Machine-learning estimates for possibly hypothetical materials (not calculations)

a-(SiO2)0.589(Y2O3)0.227(TiO2)0.184
functional: an ML model of a learned potential
mass density ρm: 3.62 g/cm^3

Ni2In3 on 4H-SiC(0001)
functional: ML-r²SCAN with HSE06 band edges
remark: this method failed a lab check
φBn: 1.28 eV

walstromite (Ca2BaSi3O9), substitutional La on the Ba site
functional: ML-DD-RSH-CAM
remark: further charges may be stable
(+1/0) thermodynamic transition level above the valence band edge: 7.27 eV

AgSc6Te2 (No. 189)
functional: ML-DFT (r2SCAN)
remark: without LO-TO splitting
maximum zone-center phonon frequency (no LO-TO splitting): 246 cm-1

single-layer antimonene supported on Ag (100)
functional: ML-r²SCAN+rVV10 with HSE06 band edges
remark: this method failed a lab check
φBn: 0.64 eV

AlSc2N3 (No. 139)
functional: ML-r²SCAN+rVV10
formation energy: -1.93 eV per atom

film of La2SiO5 (100) on cubic ZnS (110)
functional: ML-r²SCAN+rVV10
remark: this method failed a lab check
work of separation: 0.91 J/m2

V2Ir3Zn (P63/mmc)
functional: ML-DFT (r2SCAN)
modulus of rigidity: 111 GPa

MgCr2O4 (magnesium chromite) (No. 227), (100) surface plane
functional: ML-DFT (r2SCAN)
r²SCAN ΔE_ads(O): 0.66 eV

Ca2SnS4 (Pnma)
functional: ML-r²SCAN and r²SCAN+rVV10
static k value: 8.3

HoPO4 (holmium orthophosphate) (No. 141), (100) surface plane, from the bulk band edges
functional: ML-DFT (r2SCAN)
remark: 4f levels left out
valence band maximum below the vacuum level: 8.17 eV

MoWCe2N6 (No. 14), (100) surface plane
functional: an ML model of the study of adsorption in HSE06+D4 (starting from r²SCAN's structures)
H adsorption energy (HSE06+D4): -0.94 eV